# A fitted model's guesses for possibly hypothetical materials

melt-quenched amorphous 29.9Na$_{2}$O·50.7SiO$_{2}$·19.4Al$_{2}$O$_{3}$
functional: ML-r2SCAN+rVV10
remark: a learned potential made the glass
elastic modulus: 60 GPa

melt-quenched amorphous 56.8ZrO$_{2}$·29.5HfO$_{2}$·13.6Al$_{2}$O$_{3}$
functional: ML-r2SCAN+rVV10
remark: a learned potential made the glass
elastic modulus: 145 GPa

melt-quenched amorphous 49.3La$_{2}$O$_{3}$·50.7SiO$_{2}$
functional: ML-r2SCAN+rVV10
remark: a learned potential made the glass
elastic modulus: 78 GPa

melt-quenched amorphous Si$_{43}$Te$_{16}$Se$_{38}$S$_{3}$
functional: ML-r2SCAN+rVV10
remark: a learned potential made the glass
elastic modulus: 21.7 GPa